Estimates for ideal, clean interfaces

Task: estimate the ML-estimated r2SCAN+rVV10 result for the VN(100) (Fm-3m)/Sc3InN(100) (Pm-3m) interface.
Answer: work of separation 2.62 J/m²

Q: What does ML-estimated r2SCAN+rVV10 give for the Hf5Te4(110) (I4/m)/GdGaO3(001) (Pnma) interface (remark: this method failed a lab check: work of separation)?
A: The work of separation is 1.27 J/m².

Task: estimate the ML-estimated r2SCAN+rVV10 result for I4/mcm Co2B(110) on I4/mcm Hf2Si(211).
Answer: work of separation 4.76 J/m²

Task: estimate the ML-estimated r2SCAN+rVV10 result for the Nb3Au(110) (Pm-3n)/CuI(110) (F-43m) interface (remark: this method failed a lab check: work of separation).
Answer: work of separation 2.13 J/m²

Task: estimate the ML-estimated r2SCAN+rVV10 result for Pm-3m Ti3AlC(111) on I4/mcm Nb5Ge3(101).
Answer: work of separation 4.34 J/m²

Task: estimate the ML-estimated r2SCAN+rVV10 result for F-43m AlAs(110) on F-43m CdTe(110).
Answer: work of separation 0.49 J/m²

Q: What does ML-estimated r2SCAN+rVV10 give for Im-3m Li(111) on P6/mmm MgB2(0001)?
A: The work of separation is 4.01 J/m².

Task: estimate the ML-estimated r2SCAN+rVV10 result for the ThN(100) (Fm-3m)/BaNb4O6(001) (P4/mmm) interface.
Answer: work of separation 2.18 J/m²

Task: estimate the ML-estimated r2SCAN+rVV10 result for the Ag3Sn(100) (Pmmn)/Tm(10-10) (P6_3/mmc) interface.
Answer: work of separation 2.5 J/m²

Q: What does ML-estimated r2SCAN+rVV10 give for the Sb(0001) (R-3m)/Sr4P2O(101) (I4/mmm) interface (remark: this method failed a lab check: work of separation)?
A: The work of separation is 0.55 J/m².

Task: estimate the ML-estimated r2SCAN+rVV10 result for the V2O5(001) (P2_1/m)/InN(0001)A (P6_3mc) interface.
Answer: work of separation 1.42 J/m²

Q: What does ML-estimated r2SCAN+rVV10 give for the Yb(111) (Fm-3m)/MgBr2(0001) (P-3m1) interface (remark: this method failed a lab check: work of separation)?
A: The work of separation is 0.36 J/m².

Q: What does ML-estimated r2SCAN+rVV10 give for the Nd(0001) (P6_3/mmc)/YNi2(110) (Fd-3m) interface?
A: The work of separation is 2.85 J/m².

Task: estimate the ML-estimated r2SCAN+rVV10 result for the Bi2Al4O9(001) (Pbam)/Ga2AsP(001) (P-4m2) [zincblende (100)] interface.
Answer: work of separation 1.07 J/m²

Q: What does ML-estimated r2SCAN+rVV10 give for the BeTe(110) (F-43m)/SiSe2(010) (Ibam) interface?
A: The work of separation is 0.15 J/m².

Q: What does ML-estimated r2SCAN+rVV10 give for the LuIr2(100) (Fd-3m)/NbP(001) (I4_1md) interface?
A: The work of separation is 4.32 J/m².

Task: estimate the ML-estimated r2SCAN+rVV10 result for the Li2S(111) (Fm-3m)/InSe(0001) (P6_3/mmc) interface.
Answer: work of separation 0.33 J/m²

Q: What does ML-estimated r2SCAN+rVV10 give for the PbF2(110) (Fm-3m)/CdSnP2(101) (I-42d) interface?
A: The work of separation is 0.58 J/m².

Q: What does ML-estimated r2SCAN+rVV10 give for the CrO2(110) (P4_2/mnm)/ZrAl3(101) (I4/mmm) interface?
A: The work of separation is 3.48 J/m².

Task: estimate the ML-estimated r2SCAN+rVV10 result for the Rh2P(110) (Fm-3m)/Cu3TaS4(110) (P-43m) interface (remark: this method failed a lab check: work of separation).
Answer: work of separation 1.28 J/m²

Task: estimate the ML-estimated r2SCAN+rVV10 result for the N-terminated ε-TaN-structured TaN(11−21)–CuAu(101) interface (remark: this method has passed no lab check, and failed one on pairs that react).
Answer: work of separation 2.17 J/m²

Task: estimate the ML-estimated r2SCAN+rVV10 result for the Cr3Si(100) (Pm-3n)/Re(10-10) (P6_3/mmc) interface.
Answer: work of separation 5.83 J/m²

Task: estimate the ML-estimated r2SCAN+rVV10 result for Pm-3n Nb3Sn(111) on Fd-3m Bi2Ru2O7(111).
Answer: work of separation 4.12 J/m²

Task: estimate the ML-estimated r2SCAN+rVV10 result for the CuCl(110) (F-43m)/RbN3(101) (I4/mcm) interface.
Answer: work of separation 0.42 J/m²

Q: What does ML-estimated r2SCAN+rVV10 give for the TaIrTe4(001) (Pmn2_1)/Ti2O(10-10) (P-3m1) interface?
A: The work of separation is 1.84 J/m².

Q: What does ML-estimated r2SCAN+rVV10 give for the ZrRh3(110) (Pm-3m)/PdCoO2(01-12) (R-3m) interface?
A: The work of separation is 2.9 J/m².

Task: estimate the ML-estimated r2SCAN+rVV10 result for the SrSn(001) (Cmcm)/W(110) (Im-3m) interface.
Answer: work of separation 2.07 J/m²

Q: What does ML-estimated r2SCAN+rVV10 give for the Mo3Si(110) (Pm-3n)/Tc(10-11) (P6_3/mmc) interface?
A: The work of separation is 5.37 J/m².

Q: What does ML-estimated r2SCAN+rVV10 give for the LaCu2(10-11) (P6/mmm)/NiB(110) (Cmcm) interface?
A: The work of separation is 3.49 J/m².

Task: estimate the ML-estimated r2SCAN+rVV10 result for P63/mmc La(0001) on Imm2 Cu2GeTe3(101).
Answer: work of separation 2.13 J/m²

Task: estimate the ML-estimated r2SCAN+rVV10 result for the TaS2(0001) (P6_3/mmc)/Li3P(10-10) (P6_3/mmc) interface (remark: this method failed a lab check: work of separation).
Answer: work of separation 0.76 J/m²

Task: estimate the ML-estimated r2SCAN+rVV10 result for Fm-3m Pd(100) on Pm-3n Nb3Te(100).
Answer: work of separation 4.36 J/m²